Estimated by a model fitted to DFT

beta-Ga2O3 (C2/m), complex of C at an O site and Sc in place of one Ga atom; ML-estimated HSE06; association energy for C_O(-1) + Sc_Ga(0) → C_O–Sc_Ga(-1): -0.64 eV
bulk 2H-WSe2, one Zr atom in place of a host W atom and an interstitial H atom side by side; ML-predicted HSE06; energy gain upon Zr_W(-1) + H_i(+1) → Zr_W–H_i(0): 0.74 eV
β-Si3N4, arsenic atom occupying a nitrogen site next to silicon in place of one nitrogen atom; ML-estimated HSE06; binding energy of the neutral pair: 0.91 eV
wurtzite AlN, one Sn atom in place of a host Al atom with Cl occupying one N site as its nearest neighbour; estimated HSE06; energy released by the reaction Cl_N(+2) + Sn_Al(-1) → Cl_N–Sn_Al(+1): 2.06 eV
silicon, extra Co atom between lattice sites in the first coordination shell of an interstitial Fe atom; ML-HSE06; binding energy (positive if they attract) (Co_i(+1) + Fe_i(0) → Co_i–Fe_i(+1)): 0.28 eV
4H-SiC (P63mc), first-neighbour pair formed by one Ga atom in place of a host C atom and the Pt-on-Si substitution; ML-estimated HSE06; defect-pair binding energy for Ga_C(+1) + Pt_Si(0) → Ga_C–Pt_Si(+1): 1.72 eV
c-In2O3, Cu on In's site next to F on O's site; ML-predicted HSE06; defect-pair binding energy for Cu_In(-2) + F_O(+1) → Cu_In–F_O(-1): 1.22 eV
antiferrodistortive SrTiO3, Sn_Sr substitutional defect with Mo on the Sr sublattice as its nearest neighbour; surrogate HSE06; binding energy (positive if they attract) (Mo_Sr(+4) + Sn_Sr(+2) → Mo_Sr–Sn_Sr(+6)): 0.02 eV
monoclinic HfO2 (P21/c), Te_O-W_Hf pair; ML-estimated HSE06; binding energy of the complex formed via Te_O(0) + W_Hf(+2) → Te_O–W_Hf(+2): 0.88 eV
A-type La$_2$O$_3$, defect pair of the nitrogen interstitial and the vanadium interstitial; ML-predicted DFT-HSE06; binding energy (positive if they attract) (N_i(-1) + vanadium_i(0) → N_i–vanadium_i(-1)): 0.63 eV
InGaZnO4 (P2/m), first-neighbour pair formed by Ti at a site normally held by Ga and the Mg-on-In substitution, an ordered alloy; ML-estimated HSE06; fixed-charge binding energy (q = 0): 0.39 eV
alpha-quartz SiO2, substitutional Y on the Si sublattice next to an extra, interstitial Na atom; estimated HSE06; binding energy associated with Y_Si(0) + Na_i(+1) → Y_Si–Na_i(+1): 0.7 eV
HfZrO4 (Pc), B replacing a Zr atom next to a Mg atom occupying a Hf site, an ordered alloy; surrogate HSE06; binding energy (attraction positive) for B_Zr(0) + Mg_Hf(-1) → B_Zr–Mg_Hf(-1): 1.27 eV
alpha-Al2O3 (R-3c), Mn_Al-Na_i pair; surrogate HSE06; binding energy for Mn_Al(+1) + Na_i(+1) → Mn_Al–Na_i(+2): -0.23 eV
wurtzite GaN, one F atom in an interstitial position adjacent to an extra Li atom between lattice sites; ML-predicted HSE06; binding energy (positive if they attract) (F_i(+1) + Li_i(+1) → F_i–Li_i(+2)): 0.01 eV
zinc-blende GaAs (F-43m), interstitial Cu next to interstitial Na; estimated HSE06; binding energy (positive if they attract) (between neutral defects): 0.61 eV
SiGe, ordered as zinc blende (the real alloy is random), S at a site normally held by Si next to one Sb atom in place of a host Ge atom; ML-predicted HSE06; binding energy (positive if they attract) (Fermi level at the valence band's top): -0.54 eV
2H-MoS2 (P63/mmc), Ni interstitial beside Se at a S site; ML-predicted HSE06; equilibrium binding energy at the valence band's top: -0.08 eV
bulk hexagonal BN, single Ti atom replacing B immediately neighbouring substitutional C on the B site; surrogate HSE06; binding energy of the +1 complex: 0.6 eV
bixbyite Y2O3, one Cu atom in an interstitial position in the first coordination shell of interstitial Cu; ML-estimated HSE06; energy released by the reaction Cu_i(-1) + Cu_i(+1) → Cu_i–Cu_i(0): 0.99 eV
In0.5Ga0.5As, with In and Ga in alternate (001) planes (the real alloy is mostly random), nearest-neighbor pair of interstitial Cu and a Zr_Ga substitution; surrogate HSE06; fixed-charge binding energy (q = +2): -0.17 eV
monoclinic ZrO2 (P21/c), Ba on the Zr site paired with Mg at a Zr site; ML-HSE06; pair binding energy at total charge -4: -0.26 eV
C (Fd-3m), first-neighbour pair formed by a vacancy on the C sublattice and Pd on the C sublattice; surrogate HSE06; binding energy (positive if they attract) (Pd_C(+1) + v_C(0) → Pd_C–v_C(+1)): 8.77 eV
anatase TiO2, complex of the Al_Ti substitutional defect and one Si atom in place of a host Ti atom at nearest-neighbour separation; ML-HSE06; binding energy of the 0 complex: 0.31 eV